Estimates, from a fitted model

# ML-estimated energy of formation [eV/atom]; ML-estimated volume per atom [Å^3]; ML-estimated Debye temperature [K]; ML-estimated thermal conductivity λ [W/(m K)]; ML-estimated highest Γ-point phonon frequency [cm⁻¹]
Dy4Hf3O12 is -3.90 12.99 439 2.31 770
CH1.504F0.376 is -0.33 8.95 280 3.17 3200
ScCrF6 is -3.58 14.83 453 4.52 650
BaMo2 is 0.28 24.1 180 12.9 260
Fe5P6O20 is -2.24 11.13 544 3.32 1200
F7LiLu2 is -4.12 12.19 349 3.10 540
LiSrN is -0.60 17.35 372 3.42 610
NaYbCl4 is -2.42 26.2 199 1.21 280
Cs2Nb is 0.27 53.4 80.6 3.49 210
SrZn is -0.19 31.7 196 30.1 140
SbO0.11Se0.89I is -0.31 31.2 135 0.71 330
Ti2Te3 is -0.86 24.7 229 1.52 260
Hf5N3 (P63/mcm) is -1.58 14.29 365 17.3 530
SmIO is -2.99 24.8 202 2.85 460
GaCo3 is -0.17 11.72 368 31.8 270
NdIr6 is -0.20 16.92 277 18.2 240
Ce5Sb3 is -1.06 31.0 196 1.75 150
HfGe3 is -0.43 17.72 356 21.9 240
Tb2S2O7 is -2.68 13.08 378 3.50 1000
YbGaN2 is -1.23 12.52 448 13.4 670
ScClO is -3.34 17.89 358 8.3 600
S7Cl5 is -0.19 26.7 156 1.41 530
DyFO (P4/nmm) is -4.20 13.20 398 4.76 530
Nb0.8908Ti0.0182B2 is -0.75 8.95 866 88 820
CoH6NO7 is -0.83 9.11 360 1.48 3500
GdPd2 is -0.86 18.41 233 16.8 200
BiPTeBr4 is -0.49 33.1 127 0.52 380
HfAl1.1Zn1.9 is -0.41 16.43 377 50 300
Na2Hg3I8 (Cm) is -0.64 40.1 92.1 0.306 200
Cs2LaCl5 is -2.56 34.6 166 0.69 220
LiB(GeS3)2 is -0.67 20.6 294 1.81 730
Fe7Ge3Ir2 is -0.20 12.72 326 9.1 290